Machine-learned estimates follow: all values approximate what the named method would give, and none is a calculation or measurement. Some random noise has been added.

For the 1NN complex of one Ni atom in an interstitial position with N at a site normally held by Si in Si, the pair dissociation energy (energy needed to split the neutral pair into isolated neutral defects) at the estimated HSE06 level of theory is 1.3 eV.
System: the Ba(110)/MgSiN2(100) (β-NaFeO2 structure) stack with B at an areal density of 7.3 nm^-2 between the layers (remark: not checked against measurements); functional: estimated r2SCAN; work of separation (relaxed, with the impurity staying on whichever surface gives the lower energy): 1.41 J/m².
Method: estimated r2SCAN; property: bulk-to-interface transfer energy (dopant energy at the best interface site minus that in the semiconductor); structure: the P-on-Ge substitution at the alpha-FeSi2 (tetragonal)/Ge(001) interface (remark: an idealized interface); value: -1.7 eV.
Note that the estimated HSE06 sequential binding energy (energy with which the preformed neutral cluster holds one further neutral interstitial) for the Ti_i defect trapped by a cluster of four Sb substituted next to a vacancy in silicon is about 1.5 eV.
The estimated HSE06 value of the pair binding strength (energy by which the neutral pair lies below its separate neutral constituents) for the nearest-neighbour configuration of Ge on the In sublattice and the Na interstitial in crystalline InGaZnO4, with Ga and Zn ordered in rows is 0.3 eV.
Next is Mn on the Ga sublattice in the first coordination shell of O at an interstitial site in Ga2O3 (C2/m), where estimated HSE06 puts the pair binding energy (energy of the isolated neutral defects minus that of the neutral pair) at about 0.70 eV.
Estimated r2SCAN | the Nb(110)/rock salt-type TiN(110) boundary decorated with Si at 2.3 atoms per nm² (remark: not checked against measurements) | work of separation after relaxation | 3.4 J/m²
For one Sb atom in place of a host Si atom placed at the NbGe2 (CrSi2 type)-on-Si(110) interface (remark: an idealized interface), estimated r2SCAN gives the segregation energy (energy change on moving the dopant from inside the semiconductor to its most stable interface site) as about -1.0 eV.
In this work, the pair dissociation energy (energy needed to split the neutral pair into isolated neutral defects) for the Co_Ge substitutional defect and one B atom in place of a host Ge atom on neighbouring sites in Ge at the estimated HSE06 level is -0.4 eV.
